At the ML-r2SCAN and r2SCAN+rVV10 level, ordered K3.5Rb0.5GeSe4 (#14) shows an ε_inf of 3.78.
At the ML-HSE level, Gd17N3O21 (#1) shows an ε_inf of 4.16.
According to ML-r²SCAN, Ca12H4O20Si3 (#86) has an ε_inf of 3.07.
According to ML-HSE, Al9O18Pb3Y (#176) has an ε_inf of 3.56.
At the ML-r2SCAN+U and HSE06 level, F7SrV (#4) shows an ε_inf of 2.49.
According to ML-HSE, sodium disilicate (#37) has an ε_inf of 2.23.
At the ML-r²SCAN level, AlCr9La2Li12O24 (#10) shows an ε_inf of 4.41.
According to ML-r2SCAN+U and HSE06, BaCo3F12Sr2 (#81) has an ε_inf of 2.25.